Estimated by a model fitted to DFT

According to estimated HSE06, the 1NN complex of a single Se atom replacing O with the In-on-Al substitution in α-Al2O3 (remark: shallow levels aren't counted) has a thermodynamic +4/+3 level above the valence band of 0.18 eV. At the ML-predicted HSE06 level, antimony migration by the vacancy mechanism in BeO (space group P63mc) (wurtzite, on Be's site, paired with a vacancy of Be, charge -1) shows a rate-limiting migration barrier of 2.5 eV. According to ML-estimated HSE06, the N_Se-S_Se pair in bulk 2H-WSe2 has a E_B (neutral) of -0.01 eV. At the ML-estimated HSE06 level, one As atom in place of a host Mg atom and the Ni interstitial side by side in rock-salt MgO shows a binding energy of the pair in charge state +2 of 0.27 eV.